formula  space group  case  theory  remark  result
amorphous Zr16.4Al13.5Hf5.7O64.4  -  -  ML-r2SCAN+rVV10  a learned potential made the glass  formation energy -3.53 eV/atom
Zn4Te3S  P-43m  Te and Zn on each other's sites, charge: 0  ML-r2SCAN+rVV10  -  energy to exchange two nearby atoms 4.89 eV